Output of a DFT surrogate for real and hypothetical materials:

Formula & Method & Remark & Electron injection barrier [eV] \\
\hline
TaIr deposited on β-Ga$_{2}$O$_{3}$ ($\bar{2}$01) & ML-r2SCAN with HSE06 band edges & this method failed a lab check & 0.0 \\
VIr3 on GaSb(001) & ML-r2SCAN with HSE06 band edges & this method failed a lab check & 0.5 \\
Fe deposited on O-terminated diamond (100) & ML-r2SCAN with HSE06 band edges & this method failed a lab check & 3.3 \\
Pt$_{3}$Pb deposited on diamond (110) & ML-r2SCAN with HSE06 band edges & this method failed a lab check & 4.0 \\
FeB$_{4}$ deposited on AlN (0001) & ML-r2SCAN with HSE06 band edges & this method failed a lab check & 2.4 \\
AuGa deposited on 6H-SiC (000$\bar{1}$) & ML-r2SCAN with HSE06 band edges & this method failed a lab check & 2.1 \\
HfNi$_{2}$Ga deposited on GaN (10$\bar{1}$0) & ML-r2SCAN with HSE06 band edges & this method failed a lab check & 0.8 \\
TiCr2 on Ge(110) & ML-r2SCAN with HSE06 band edges & this method failed a lab check & 0.5 \\